Task: estimate the ML-HSE06 hybrid DFT result for triclinic C5H6AgClN2O4 (space group P-1).
Answer: predicted band gap 4.03 eV

Task: estimate the ML-HSE06+D3 result for tetragonal AuBeAgGeTe4 (space group I-4).
Answer: predicted band gap 0.53 eV

Q: What does ML-HSE06 hybrid DFT give for orthorhombic LiLuBaSe3 (space group Cmcm)?
A: The predicted band gap is 2.39 eV.

Task: estimate the ML-HSE06 hybrid DFT result for monoclinic Hg3NiZn4F16 (space group C2).
Answer: predicted band gap 3.30 eV

Task: estimate the ML-HSE06 hybrid DFT result for rhombohedral Cu3LiRb2P2 (space group R-3m).
Answer: predicted band gap 1.77 eV

Q: What does ML-HSE06 hybrid DFT give for monoclinic AlBiMgS4 (space group Cm)?
A: The predicted band gap is 2.20 eV.

Q: What does ML-HSE06 hybrid DFT give for monoclinic BiAlI6 (space group C2/m)?
A: The predicted band gap is 2.80 eV.

Task: estimate the ML-HSE06 hybrid DFT result for triclinic Y2GeO7C (space group P-1).
Answer: predicted band gap 6.30 eV

Task: estimate the ML-HSEsol result for orthorhombic Zn4Mg11GeTe16 (space group Pmm2).
Answer: predicted band gap 1.73 eV

Task: estimate the ML model of an optimally tuned hybrid with spin-orbit coupling result for Bi2SiTeO6 (space group I41/acd).
Answer: predicted band gap 3.05 eV

Task: estimate the ML-HSE06 hybrid DFT result for rhombohedral ZrHfAs2 (space group R-3m).
Answer: predicted band gap 0.00 eV

Task: estimate the ML-HSE06 hybrid DFT result for orthorhombic Ti2Mn6Ca7NiO23 (space group Cmm2).
Answer: predicted band gap 0.24 eV

Task: estimate the ML-HSE06 hybrid DFT result for monoclinic ThCe3Rb16S16 (space group P21/m).
Answer: predicted band gap 2.16 eV

Task: estimate the ML-HSE06 hybrid DFT result for tetragonal Th2ZnLiSbTe4 (space group P4mm).
Answer: predicted band gap 0.00 eV

Task: estimate the ML-HSE06 hybrid DFT result for triclinic Rh9Co2Fe3Li12O30 (space group P1).
Answer: predicted band gap 0.77 eV

Task: estimate the ML model of an optimally tuned hybrid with spin-orbit coupling result for monoclinic SrTe2O5 (space group P21/c).
Answer: predicted band gap 5.60 eV